Surrogate-model predictions

Within ML-predicted HSE06, an extra, interstitial Be atom next to a Na_i interstitial in α-quartz SiO2 is found to have a binding energy (positive if they attract) (Fermi level at mid-gap) of -1.36 eV. Within surrogate HSE06, a nearest-neighbor pair of K substituting for Hf and Ag replacing a Hf atom in monoclinic HfO2 (P21/c) is found to have a binding energy (positive if they attract) (Fermi level at mid-gap) of -1.14 eV. Vacancy-mediated In diffusion in SiC (F-43m) (3C, on Si's site, paired with a vacancy of Si, charge -1) was studied in surrogate r2SCAN, where its migration energy equals 4.8 eV. Bi migration by the interstitial mechanism in SnO2 (P42/mnm) (rutile, charge +5) was studied in ML-estimated HSE06, where its diffusion barrier equals 1.73 eV.